Machine-learning estimates, not calculations

According to ML-estimated HSE06, Be at an Al site next to a N atom at an interstitial site in wurtzite AlN has a binding energy associated with Be_Al(-1) + N_i(-1) → Be_Al–N_i(-2) of 0.04 eV.

According to ML-HSE06, a nearest-neighbor pair of sulfur substituting for nitrogen and an indium atom occupying a silicon site in beta-Si3N4 (P63/m) has a neutral complex dissociation energy of 5.08 eV.

According to estimated HSE06, a gallium atom at an interstitial site beside a fluorine atom occupying an oxygen site in β-Ga2O3 has a binding energy (positive if they attract) (F_O(+1) + Ga_i(+1) → F_O–Ga_i(+2)) of -0.11 eV.

At the ML-estimated HSE06 level, a complex of C substituting for O and a Cr atom at an interstitial site in α-Al2O3 (R-3c) shows a binding energy (positive if they attract) (C_O(0) + Cr_i(+1) → C_O–Cr_i(+1)) of 2.74 eV.

At the estimated HSE06 level, a Zr atom occupying a C site beside an O_C substitution in C (Fd-3m) shows a binding energy of the pair in charge state -1 of 4.46 eV.

At the ML-predicted HSE06 level, Se on Si's site next to interstitial Mn in Si-I shows a E_B (neutral) of 1.05 eV.

At the estimated HSE06 level, I at an O site paired with a Li atom at an interstitial site in HfO2 (Pca21) shows a binding energy (positive if they attract) (Fermi level at the conduction band's bottom) of 0.68 eV.

According to estimated HSE06, a Sr atom occupying a Sn site paired with Y substituting for Sn in litharge-type SnO has a binding energy for all-neutral constituents of -0.02 eV.

According to ML-estimated HSE06, the Ca_Hf-Mn_Hf pair in Hf0.5Zr0.5O2 in hafnia's polar orthorhombic form, with Hf and Zr in alternate (001) planes has a defect-pair binding energy for Ca_Hf(-2) + Mn_Hf(-1) → Ca_Hf–Mn_Hf(-3) of -0.12 eV.

According to ML-HSE06, a complex of one Na atom in an interstitial position and a single Zn atom replacing Ge at nearest-neighbour separation in diamond-cubic Ge has a pair binding energy at total charge -1 of 0.71 eV.

At the ML-predicted HSE06 level, the nearest-neighbour configuration of the O_C substitutional defect and one Ge atom in place of a host Si atom in 3C-SiC shows an energy lowering upon pairing, Ge_Si(0) + O_C(+2) → Ge_Si–O_C(+2) of 0.1 eV.

According to ML-estimated HSE06, a complex of one Ta atom in place of a host Ga atom and a single In atom replacing Ga at nearest-neighbour separation in wurtzite GaN has a complex binding energy with E_F at mid-gap of 0.07 eV.